These calculated values have been blurred a little, so none is exact

crystal  symmetry  case  method  remark  result
monoclinic zirconium dioxide  P21/c, #14  La_Zr–La_Zr pair  approximate HSE06  -  pairing energy for (La_Zr–La_Zr)^-2 from La_Zr^-1 + La_Zr^-1 (> 0 is attractive) 0.25 eV
α-Al2O3  R-3c  interstitial O next to interstitial O  approximate HSE06  O_i–O_i(-4) may not be converged  pairing energy for E_F at the CBM (> 0 is attractive) -0.14 eV
4H-SiC  P63mc  Al on Si's site next to O on C's site  approximate HSE06  -  pairing energy for neutral pair from neutral constituents (> 0 is attractive) 3.61 eV
α-quartz silicon dioxide  -  Sn_Si–Na_i pair  approximate HSE06  -  pairing energy for (Sn_Si–Na_i)^0 from Sn_Si^-1 + Na_i^+1 (> 0 is attractive) 1.38 eV
silicon-I  -  Al_Si–Cu_i pair  approximate HSE06  -  pairing energy for E_F at the CBM (> 0 is attractive) 0.27 eV
HZO  Pc, #7  Al_Hf–Al_Zr pair, ordered arrangement of the alloy atoms  approximate HSE06  the host may rearrange around Al_Hf–Al_Zr(0)  pairing energy for (Al_Hf–Al_Zr)^0 from Al_Hf^0 + Al_Zr^0 (> 0 is attractive) 0.91 eV
C  Fd-3m  Mg on C's site next to O on C's site  approximate HSE06  -  pairing energy for E_F at midgap (> 0 is attractive) 5.41 eV
baddeleyite-type hafnia  -  H_i–H_i pair  approximate HSE06  -  pairing energy for neutral pair from neutral constituents (> 0 is attractive) 3.83 eV
zinc-blende gallium(III) arsenide  -  V_As–H_i pair  approximate HSE06  v_As–H_i can rearrange into a lower defect; v_As can rearrange into a lower defect  pairing energy for (V_As–H_i)^0 from V_As^-1 + H_i^+1 (> 0 is attractive) 1.91 eV